Approximate values from a learned model for real and hypothetical materials:

With ML-r²SCAN+rVV10, we obtain for K3AlAs2Se6 (P1) a compression modulus of 18 GPa.

Calculations on Al4MnNiO9 (Cc) with ML-r²SCAN+U yield a modulus of rigidity of 131 GPa.

With ML-r2SCAN meta-GGA, we obtain for Mg3Ca2Ba (P4/mmm) a predicted band-gap energy of 0.0 eV.

With ML-r2SCAN meta-GGA, we obtain for the (311) face of ZnCu4Mn (F-43m) a surface energy σ of 1.6 J/m2.

With ML-r2SCAN meta-GGA, we obtain for S-doped hcp-Co at 850 K a free energy change per solute atom on segregation from the bulk to grain boundaries of -0.9 eV.

With ML-r²SCAN+U, we obtain for the (20-21) surface of Ca4Sc2AlGaO10 (P63/mmc) a VBM depth below vacuum of 5.0 eV.

With ML-r2SCAN meta-GGA, we obtain for the (201) face of Cr4BaB3O12 (Pmmm) an E_vac − E_F of 5.0 eV.

With ML-r²SCAN+U, we obtain for Sc2Sr3O6 (I4/mmm) a hole effective mass m_h* of 1.4 m_0.

Calculations on SiC(110) [F-43m]/As2Te3(001) with ML-r²SCAN+rVV10 (remark: this method failed a lab check) yield a work per unit area to separate the interface into two free surfaces of 1.3 J/m2.

Calculations on AlGa deposited on a-ZrO2 with ML-r2SCAN meta-GGA (remark: a learned potential made the glass; this method failed a lab check) yield a metal gate effective work function of 3.7 eV.

Calculations on Sn16PoS31 (R3m) with ML-r2SCAN meta-GGA yield an electron effective mass m* of 0.4 m_0.

With ML-r2SCAN meta-GGA, we obtain for the (001) face of Al5CrZr (P4/mmm) a surface energy σ of 1.5 J/m2.

With ML-r²SCAN+D3, we obtain for glassy Ge30Sb7Se20S43 (at.%) (remark: a learned potential made the glass) a predicted band gap excluding tail states of 2.0 eV.

With ML-r2SCAN meta-GGA, we obtain for N2F8Ge7O15 (C2/c) an electron effective mass m* of 0.6 m_0.

With ML-r2SCAN meta-GGA, we obtain for Ag3Zr on amorphous SiO2 (remark: a learned potential made the glass) an unrelaxed W_sep of 0.4 J/m2.

Calculations on Sr2Na3BaP3 (P31m) with ML-r2SCAN meta-GGA yield an electronic dielectric constant of 6.9.